Estimates, from a fitted model

For each compound: ML-estimated band gap [electron-volts]; ML-estimated enthalpy of formation [eV atom⁻¹]
AgCu3GeS4 1.8 -0.34
Cs2VO4 3.6 -2.4
Ga0.97In0.03As0.113Sb0.887 0.64 -0.22
Tl0.99Cu0.01YS2 2.0 -1.7
CaNb0.33Ta3.67O11 (#182) 4.3 -3.2
La5Dy2O9Cl3 5.1 -3.7
CaTl6Te3I6Br14 1.9 -0.69
KScSe2 (#166) 2.5 -1.8
Ba0.1Cd0.9As2 (#98) 1.0 -0.16
GdK6S4Sb3Se8 1.8 -1.0
NbZn2BiO6 2.8 -2.0
Cs2TmTi2Ag4S13 1.4 -1.0
Ti1.96Dy0.04O5 3.0 -3.0
Na1.98K0.02Te 2.3 -1.1
Sr2NdO5 4.1 -2.8
BaMn(TiO3)2 2.3 -3.1
S3Tl2Br4O20 3.7 -0.64
Cs0.06K0.94Br 7.1 -2.0
ZnSc2S2.97Se1.03 1.9 -1.8
AgTa2PSe10 1.3 -0.47
Tb0.6La0.4N (#225) 1.4 -1.7
Ga2HgO6Si 3.9 -2.1
Sb0.1Bi0.9Cl3 (#148) 3.1 -1.0
H32PtBr4N10 3.5 -0.39
Cu3N0.7Bi0.3O0.396 1.3 -0.02
Cs3PW3O12.96S0.04 3.3 -2.4
K2P0.1Nd1.9Ti3O10 3.4 -3.3
SrCeAgS3 2.1 -1.9
In0.8Sc1.2Te2S 0.9 -1.2
Tl3Ta0.92V0.08S4 2.1 -0.69
Cs3Te13Ag20 0.56 -0.31
K2Ga2GeSe6 2.3 -0.9